ML estimates for real and hypothetical materials (not simulated directly):

With ML-HSE06 hybrid DFT, we obtain for a (110)-oriented Li12Ni8Ge3RuO24 surface (Cc, monoclinic) (from the bulk band edges) a VBM depth below vacuum of 5.49 eV. With ML-HSE06 hybrid DFT, we obtain for tetragonal double perovskite Sr2GaSbO6 a predicted energy gap of 3.19 eV. With ML-r²SCAN+rVV10, we obtain for a (110)-oriented CsMg4P3 surface (P4/mmm, tetragonal) a VBM depth below vacuum of 3.82 eV. Calculations on Pt2ZnAl (I4/mmm) with ML-r²SCAN+rVV10 yield a formation enthalpy of -0.86 eV/atom. With ML-r2SCAN meta-GGA, we obtain for Li2PdF6 (P42/mnm) a high-frequency dielectric constant ε∞ of 2.77. With ML-r2SCAN meta-GGA, we obtain for NbCu2 (I4/mmm, tetragonal) a ħω_p of 5.73 eV. With ML-r2SCAN meta-GGA, we obtain for the AlSb (001)/TaNi2 interface an areal energy density of the interface of 0.78 J m⁻². Calculations on In7Pt2Ag9Sn6 (Pmm2, orthorhombic) with ML-r2SCAN meta-GGA yield a bulk modulus of 76 GPa.